Machine-learning estimates, not calculations

Within ML-predicted HSE06, the B_Ga-Lu_Ga complex in wurtzite GaN is found to have a binding energy in the neutral charge state of 0.3 eV.